Estimates for ideal, clean interfaces

Formula & Theory & Remark & Work of separation [J/m²] \\
\hline
Cd(0001) bonded to C-terminated W$_2$C(110) & ML-r²SCAN+rVV10 & this method has passed no lab check, and failed one on pairs that react & 1.69 \\
TiS$_3$(10$\bar{1}$) on a Si(100) substrate & ML-r²SCAN+rVV10 & - & 1.56 \\
MnPt(110) on a Cu$_3$Al(100) substrate & ML-r²SCAN+rVV10 & - & 3.38 \\
Fd-3m HfMo2(100) on Im-3m K(111) & ML-r²SCAN+rVV10 & - & 1.2 \\
SiO$_2$(100) (I$\bar{4}$2d) on a Ca$_2$Ge(001) substrate & ML-r²SCAN+rVV10 & - & 2.96 \\
Cd(0001) on a BaMoO$_3$(111) substrate & ML-r²SCAN+rVV10 & - & 1.62 \\
CeO$_2$(111) on a Nd$_2$O$_2$S(0001) substrate & ML-r²SCAN+rVV10 & - & 2.34 \\
KF(100) on a CaWO$_4$(001) substrate & ML-r²SCAN+rVV10 & - & 0.6 \\